Machine-learning estimates for known or invented materials.

Calculations on PdSe3Br6Cl2O32 (Cm) with ML-r2SCAN+rVV10 yield a cohesion energy of 2.85 eV per atom.
Calculations on Nb4TiS4 (I4/m) with ML-DFT (r2SCAN) yield a cohesion energy of 5.84 eV per atom.
Calculations on Mg4RhPt3 (P4/mmm) with ML-DFT (r2SCAN) yield a cohesion energy of 4.45 eV per atom.
Calculations on C9H12Y2N8O3 (P-1) with ML-r2SCAN+rVV10 yield a cohesion energy of 5.08 eV per atom.
With ML-r2SCAN+rVV10, we obtain for AgIBr4 (C2/c) a cohesion energy of 1.97 eV per atom.
With ML-DFT (r2SCAN), we obtain for CdHgOsO6 (P-1) a cohesion energy of 3.80 eV per atom.
Calculations on AgRh3La8 (P4/mmm) with ML-DFT (r2SCAN) yield a cohesion energy of 4.67 eV per atom.
With ML-DFT (r2SCAN), we obtain for In3Au4Ag2 (C2/m) a cohesion energy of 3.10 eV per atom.
Calculations on HfSc3N (P21/m) with ML-DFT (r2SCAN) yield a cohesion energy of 5.51 eV per atom.
With ML-DFT (r2SCAN), we obtain for Fe6SiPt4W2 (P4/mmm) a cohesion energy of 5.70 eV per atom.
With ML-DFT (r2SCAN), we obtain for Y4SiPS2 (P2/m) a cohesion energy of 5.69 eV per atom.
With ML-r2SCAN+rVV10, we obtain for FeCsTe2 (R-3m) a cohesion energy of 3.22 eV per atom.
With ML-DFT (r2SCAN), we obtain for Pt3WAs2 (Pmn21) a cohesion energy of 5.36 eV per atom.
With ML-DFT (r2SCAN), we obtain for InMgIr2 (P4/mmm) a cohesion energy of 4.90 eV per atom.
With ML-DFT (r2SCAN), we obtain for IrGaSe3 (Pnma) a cohesion energy of 3.99 eV per atom.
Calculations on Zr4Cu2Ba (C2/m) with ML-r2SCAN+rVV10 yield a cohesion energy of 4.86 eV per atom.